Estimated by a model fitted to DFT

formula & theory & interface separation energy [J/m2] \\
\hline
orthorhombic AuSn$_4$(010) grown on tetragonal MnIr(101) & ML-predicted r²SCAN+rVV10 & 2.28 \\